# Surrogate-model predictions for known or invented materials (not simulated directly)

With ML-r²SCAN and HSE06, we obtain for Gd<sub>3</sub>ScO<sub>6</sub> (space group #2) an integrated IR intensity (strongest peak) of 1333 km/mol.
Calculations on Cs<sub>3</sub>SbSe<sub>4</sub> (space group #62) with ML-r²SCAN+rVV10 and r²SCAN yield an integrated IR intensity (strongest peak) of 148 km/mol.
With ML-r²SCAN, we obtain for MgCd3O4 (space group Cmmm) an integrated IR intensity (strongest peak) of 1329 km/mol.
With ML-r²SCAN, we obtain for Cu<sub>2</sub>SnSiS<sub>4</sub> (space group #31) an integrated IR intensity (strongest peak) of 676 km/mol.
Calculations on Cd<sub>4</sub>In<sub>6</sub>O<sub>12</sub>S (space group #217) with ML-r²SCAN yield an integrated IR intensity (strongest peak) of 7041 km/mol.
Calculations on Ca<sub>2</sub>InOsO<sub>6</sub> (space group #14) with ML-r²SCAN and HSE06 yield an integrated IR intensity (strongest peak) of 1471 km/mol.
Calculations on Sn2ZnGeS4 (space group Pna21) with ML-r²SCAN yield an integrated IR intensity (strongest peak) of 728 km/mol.
Calculations on KBaGaO<sub>3</sub> (space group #64) with ML-r²SCAN+U and HSE06 yield an integrated IR intensity (strongest peak) of 572 km/mol.
With ML-r²SCAN+U and HSE06, we obtain for Li<sub>2</sub>Mn<sub>8</sub>Se<sub>7</sub>O<sub>24</sub> (space group #139) an integrated IR intensity (strongest peak) of 4609 km/mol.
With ML-r²SCAN and HSE06, we obtain for YBi<sub>2</sub>O<sub>4</sub>Cl (space group #123) an integrated IR intensity (strongest peak) of 4352 km/mol.
Calculations on KNaZrSe<sub>3</sub> (space group #12) with ML-r²SCAN yield an integrated IR intensity (strongest peak) of 475 km/mol.
With ML-r²SCAN, we obtain for CuZnPtO4 (space group Imma) an integrated IR intensity (strongest peak) of 818 km/mol.
Calculations on CdGa4As4S (space group P1) with ML-r²SCAN yield an integrated IR intensity (strongest peak) of 433 km/mol.
With ML-r²SCAN, we obtain for Al2ZnPtO6 (space group P-1) an integrated IR intensity (strongest peak) of 1150 km/mol.
Calculations on Ra2NiTeO6 (space group I4/m) with ML-r²SCAN and HSE06 yield an integrated IR intensity (strongest peak) of 2022 km/mol.
With ML-r²SCAN+U and HSE06, we obtain for Bi<sub>2</sub>TiMnO<sub>6</sub> (space group #14) an integrated IR intensity (strongest peak) of 1781 km/mol.
With ML-r²SCAN and HSE06, we obtain for Gd<sub>5</sub>Os<sub>2</sub>O<sub>12</sub> (space group #12) an integrated IR intensity (strongest peak) of 2964 km/mol.
With ML-r²SCAN+rVV10 and r²SCAN, we obtain for Ga<sub>2</sub>Se<sub>2</sub>S (space group #109) an integrated IR intensity (strongest peak) of 357 km/mol.
With ML-r²SCAN and HSE06, we obtain for Y3MnAlS7 (space group P63) an integrated IR intensity (strongest peak) of 1184 km/mol.
With ML-r²SCAN, we obtain for CuCdGaS<sub>3</sub> (space group #9) an integrated IR intensity (strongest peak) of 299 km/mol.
With ML-r²SCAN+rVV10 and r²SCAN, we obtain for TiH<sub>10</sub>C<sub>10</sub>V<sub>2</sub>O<sub>2</sub>I (space group #5) an integrated IR intensity (strongest peak) of 825 km/mol.
With ML-r²SCAN+rVV10 and r²SCAN, we obtain for Y2TeSe6 (space group C2/m) an integrated IR intensity (strongest peak) of 985 km/mol.
Calculations on LaGeAsS (space group #156) with ML-r²SCAN+rVV10 and r²SCAN yield an integrated IR intensity (strongest peak) of 786 km/mol.
Calculations on Pb<sub>3</sub>MgSe<sub>4</sub> (space group #36) with ML-r²SCAN yield an integrated IR intensity (strongest peak) of 537 km/mol.